Output of a DFT surrogate for known or invented materials.

Pu25Se48 (P3) by ML-r2SCAN => compression modulus 58 GPa
a-HfO2 with a largely disordered SrZr metal gate, with 4.5 O/nm² at the interface by ML-r2SCAN (remark: a learned potential made the glass; this method failed a lab check) => effective gate work function φm,eff 3.30 eV